Estimated by a model fitted to DFT

orthorhombic Cu₂SnTe₃(010)/cubic CoSi(110) interface | ML-predicted r2SCAN+rVV10 | work of separation 1.5 J/m²
cubic NiMnSb(110)/rhombohedral CsGeI₃(112̄0) interface | ML-predicted r2SCAN+rVV10 (remark: this method failed a lab check: work of separation) | work of separation 1 J/m²
hexagonal Cr₂AlC(101̄0)/hexagonal WS₂(0001) interface | ML-predicted r2SCAN+rVV10 (remark: this method failed a lab check: work of separation) | work of separation 0.47 J/m²
monoclinic Ni₃Sn₄(100)/tetragonal FePt(100) interface | ML-predicted r2SCAN+rVV10 | work of separation 3.66 J/m²
cubic LaNi₂(100)/cubic FeS₂(100) interface | ML-predicted r2SCAN+rVV10 (remark: this method failed a lab check: work of separation) | work of separation 2.48 J/m²
SiO₂(001) [P4₁2₁2]/InSe(0001) [P6̄m2] interface | ML-predicted r2SCAN+rVV10 | work of separation 0.54 J/m²
interface between K(110) and Ti-terminated Ti₃AlC₂(0001) | ML-predicted r2SCAN+rVV10 (remark: this method has passed no lab check, and failed one on pairs that react) | work of separation 0.85 J/m²
rhombohedral LiPb(112̄0)/orthorhombic Ru₅Si₃(010) interface | ML-predicted r2SCAN+rVV10 | work of separation 2.11 J/m²
hexagonal HfB₂(101̄1)/CrB-type TaB(010) interface | ML-predicted r2SCAN+rVV10 | work of separation 5.19 J/m²
Fm-3m LaBi(100) on Pm-3m BaNbO3(100) | ML-predicted r2SCAN+rVV10 | work of separation 1.02 J/m²
cubic Pd₃Sn(111)/orthorhombic BaTiO₃(010) interface | ML-predicted r2SCAN+rVV10 (remark: this method failed a lab check: work of separation) | work of separation 0.88 J/m²
rhombohedral Ni₃Se₂(011̄2)/rhombohedral RbLuSe₂(0001) interface | ML-predicted r2SCAN+rVV10 (remark: this method failed a lab check: work of separation) | work of separation 0.42 J/m²
cubic ZrRu(100)/hexagonal NiAs(101̄1) interface | ML-predicted r2SCAN+rVV10 | work of separation 3.77 J/m²
bcc Na(100)/A15 Cr₃Si(100) interface | ML-predicted r2SCAN+rVV10 | work of separation 1.27 J/m²
B2 TbMg(111)/monoclinic ZrSe₃(001) interface | ML-predicted r2SCAN+rVV10 (remark: this method failed a lab check: work of separation) | work of separation 2.5 J/m²
monoclinic ScNbO₄(110)/orthorhombic antiperovskite Ba₃GeO(010) interface | ML-predicted r2SCAN+rVV10 | work of separation 1.45 J/m²